Rough figures, taken from calculations and perturbed at random

Compound, Case, Theory, (+/-) CTL above the VBM [eV]
m-HfO2, Sn-Li pair (Sn_Hf–Li_i), approximate HSE06 hybrid DFT, 4.31